Estimated by a model fitted to DFT

Calculations on the cubic platinum(100)/monoclinic Cu6Sn5(001) interface with surrogate r²SCAN+rVV10 yield a work of separation (WoS) of 3.71 J/m².